Predictions of a model fitted to DFT for materials that may not exist.

| compound | method | remark | electron barrier [eV] |
|---|---|---|---|
| amorphous Nb0.6Hf0.4O2.3 on GaN | ML-r2SCAN with hybrid band edges | a learned potential made the glass; this method failed a lab check | 0.98 |